Surrogate-model predictions

crystal & symmetry & case & functional & remark & result \\
\hline
α-Al2O3 & - & complex of sulfur substituting for oxygen and interstitial copper & ML-predicted HSE06 & - & association energy for S_O(+2) + Cu_i(+2) → S_O–Cu_i(+4) -0.92 eV \\
polar orthorhombic HfO2 & - & interstitial Be next to the Si_Hf substitutional defect & surrogate HSE06 & - & binding energy (positive if they attract) (Si_Hf(0) + Be_i(+2) → Si_Hf–Be_i(+2)) 1.18 eV \\
BAs & F-43m & +1 state of Mn on interstitial sites, zinc-blende & ML-estimated HSE06 & - & rate-limiting migration barrier 2 eV \\
GaN & P63mc & O migration by the interstitial mechanism, wurtzite, charge +2 & surrogate r2SCAN & - & migration energy 1.91 eV \\
monoclinic ZrO2 & - & Be on the Zr sublattice and the N-on-O substitution on neighbouring sites & ML-HSE06 & - & pair binding energy (Be_Zr(-1) + N_O(+4) → Be_Zr–N_O(+3)) 4.28 eV \\
zinc-blende GaAs & F-43m & nearest-neighbour pair of the Fe interstitial and Cu occupying one Ga site & ML-predicted HSE06 & shallow levels aren't counted & thermodynamic 0/-1 level above the valence band 0.36 eV \\
bulk hexagonal BN & - & Al_B-Hf_B pair & ML-HSE06 & - & binding energy associated with Al_B(0) + Hf_B(+1) → Al_B–Hf_B(+1) 0.26 eV \\
bixbyite In2O3 & Ia-3 & Si on O's site next to Sn on In's site & ML-predicted HSE06 & - & pair binding energy at total charge 0 0.85 eV \\
alpha-quartz SiO2 & P3221 & V_Si-K_i complex & surrogate HSE06 & shallow levels aren't counted & -1/-2 ionization level above the VBM 4.85 eV \\
AlAs & F-43m & P in interstitial configuration [-1], zinc-blende & ML-estimated HSE06 & - & rate-limiting migration barrier 1 eV \\
hafnon, HfSiO4 & - & Al on Hf's site next to Cl on O's site & ML-estimated HSE06 & - & energy released by the reaction Al_Hf(0) + Cl_O(+1) → Al_Hf–Cl_O(+1) 1.26 eV \\
diamond-cubic Ge & - & Mo on Ge's site next to a vacancy of Ge & surrogate HSE06 & - & binding energy for E_F pinned at the valence band's top 1.61 eV \\